Machine-learning estimates, not calculations

Crystal; Method; Remark; Work of separation [J/m²]
Fd3̄m NdPt₂ (110) covered by P6/mmm AlB₂ (0001); estimated r2SCAN+rVV10; -; 3.6
Fm3̄m NaCl (100) covered by Fm3̄m NiSi₂ (111); estimated r2SCAN+rVV10; this method failed a lab check: work of separation; 0.3
Fm-3m Rh(111) on Fm-3m Ac(110); estimated r2SCAN+rVV10; -; 3.5
Fm3̄m ThP (100) covered by P6₃/mmc Tl (0001); estimated r2SCAN+rVV10; -; 1
P2₁3 RuSi (100) covered by Fm3̄m Au (100); estimated r2SCAN+rVV10; this method failed a lab check: work of separation; 2.7
R3̄m PtTe (0001) covered by P6₃/mmc Co (101̄1); estimated r2SCAN+rVV10; -; 1.9
F4̄3m CdS (110) covered by C2/m Ga₄GeO₈ (001); estimated r2SCAN+rVV10; -; 0.5
Cmcm Fe₃Al₂Si₄ (010) covered by Im3̄m W (100); estimated r2SCAN+rVV10; -; 4.8
F4̄3m BAs (110) covered by P6₃/mmc Co (0001); estimated r2SCAN+rVV10; this method failed a lab check: work of separation; 2.6
Pm3̄m ErMg (111) covered by Pm3̄m HoHg (110); estimated r2SCAN+rVV10; -; 2.2
Pnma PtSi (011) covered by P4/mmm TaRu (101); estimated r2SCAN+rVV10; -; 3.5
I4/m Ti₅Se₄ (110) covered by Fm3̄m Pd (111); estimated r2SCAN+rVV10; -; 2.4
F4̄3m BP (111)B covered by P6₃/mmc Re (0001); estimated r2SCAN+rVV10; this method failed a lab check: work of separation; 3.3
Pnma BaH₂ (100) covered by Im3̄m Fe (110); estimated r2SCAN+rVV10; this method failed a lab check: work of separation; 1.8
Im3̄m Mo (110) covered by Fm3̄m Co (100); estimated r2SCAN+rVV10; -; 4.9
Pm-3m LaZn(100) on P63/mmc BaAgP(0001); estimated r2SCAN+rVV10; this method failed a lab check: work of separation; 0.8
P6₃/mmc Hf (101̄0) covered by P3̄m1 SiTe₂ (0001); estimated r2SCAN+rVV10; -; 2.8
I4/mmm CaO₂ (001) covered by P6₃/mmc MnSb (101̄0); estimated r2SCAN+rVV10; this method failed a lab check: work of separation; 1.1
Fm3̄m Pb (110) covered by I4/mmm TiAl₃ (112); estimated r2SCAN+rVV10; -; 1.4
I4̄2d MgGeP₂ (001) covered by Cmcm AgCuS (010); estimated r2SCAN+rVV10; -; 1.4
Pm3̄m ScPt₃ (100) covered by P6̄m2 WC (101̄0); estimated r2SCAN+rVV10; -; 5
F4̄3m ZnS (110) covered by I4̄2d AgAlTe₂ (101); estimated r2SCAN+rVV10; -; 0.3
P6₃/mmc AuSn (0001) covered by P6₄22 TaSi₂ (0001); estimated r2SCAN+rVV10; -; 2.8
P3̄m1 BaMg₂Sb₂ (0001) covered by R3̄m B₁₃C₂ (0001); estimated r2SCAN+rVV10; this method failed a lab check: work of separation; 1.6
P2₁3 PdGa (100) covered by Fm3̄m TaN (100); estimated r2SCAN+rVV10; -; 2
Fm3̄m Ac (100) covered by R3̄m B₁₃C₂ (0001); estimated r2SCAN+rVV10; -; 3
F4̄3m TiNiSn (110) covered by Pm3̄m Ni₃Si (110); estimated r2SCAN+rVV10; this method failed a lab check: work of separation; 4.3
Fd-3m LiGa(100) on Pnma YCuS2(100); estimated r2SCAN+rVV10; this method failed a lab check: work of separation; 0.9
Pbcm TlF (100) covered by C2/m Pt₃Si (111̄); estimated r2SCAN+rVV10; this method failed a lab check: work of separation; 0.8
F4̄3m ZnS (110) covered by P31c Si₃N₄ (101̄0); estimated r2SCAN+rVV10; -; 1.7
P6₃/mmc Hf (101̄1) covered by Pm3̄m SrHg (100); estimated r2SCAN+rVV10; -; 2.4
Fm3̄m Co₂FeAl (110) covered by Pm3̄m NdCd (110); estimated r2SCAN+rVV10; -; 3.1